Surrogate-model predictions for real and hypothetical materials (not simulated directly).

MgBe2Se3 (space group Fdd2) | ML-r2SCAN | static dielectric constant ε_0: 8
NiTi4C2 (space group I4/mmm), (112) face | ML-r2SCAN | specific surface energy: 2.2 J m-2
Fe2TlMn2AsS4 (space group Cmc2_1) | ML-r²SCAN+rVV10 | estimated bandgap energy: 0.5 eV
In0.125Al0.875As/Si0.0625Ge0.875Sn0.0625 interface on a (110) Ge substrate | ML-HSE06 + SOC (remark: this method failed a lab check) | conduction band offset ΔE_c (positive if lower in In0.125Al0.875As): -0.1 eV